formula	space group	theory	average electron effective mass [m_0]
BiInLi$_3$Na$_3$S$_6$	Pc	ML-r²SCAN	0.73
Ba$_3$GeTe$_4$	Pmn2$_1$	ML-r²SCAN+rVV10	0.50
Co$_4$MnO$_7$Yb	Cc	ML-r²SCAN+U	22.0
BiCa$_2$CdSb	Cmc2$_1$	ML-r²SCAN+rVV10	0.222
Cl$_7$SeTl$_3$	P3m1	ML-r²SCAN+rVV10	0.75
CaHfSc$_2$Te$_6$	C2/m	ML-r²SCAN+rVV10	0.58
FrRb6Be4F15	P1	ML-r²SCAN	0.55
NaS$_2$Sc	R$\bar{3}$m	ML-r²SCAN	0.71